Rough figures, taken from calculations and perturbed at random

approximate r2SCAN meta-GGA gives Zn migration by the vacancy mechanism in TiN (Fm-3m) (rock-salt, on Ti's site, paired with a vacancy of Ti) a ΔEm for 3D migration of 3.91 eV.